ML estimates

* Y2PdZn7 (P-4m2): ML-DFT-r2SCAN plasmonic quality −ε1/ε2 at 633 nm 1.65
* Hf6ScMn3N12 (P6/mmm): ML-DFT-r2SCAN plasmonic quality −ε1/ε2 at 633 nm 0.01
* MgAl4ZnIn2 (P4/mmm): ML-DFT-r2SCAN plasmonic quality −ε1/ε2 at 633 nm 1.51
* Mg3Zn3Ni15PdSe6 (P1): ML-DFT-r2SCAN plasmonic quality −ε1/ε2 at 633 nm 0.22
* MoAs (P-6m2): ML-DFT-r2SCAN plasmonic quality −ε1/ε2 at 633 nm 0.00
* Ba3Sr2TiAl2 (Fmm2): ML-DFT-r2SCAN plasmonic quality −ε1/ε2 at 633 nm 0.37
* Ba2O5Al5 (Amm2): ML-DFT-r2SCAN plasmonic quality −ε1/ε2 at 633 nm 0.00
* IrCuAl2 (P4/mmm): ML-DFT-r2SCAN plasmonic quality −ε1/ε2 at 633 nm 0.39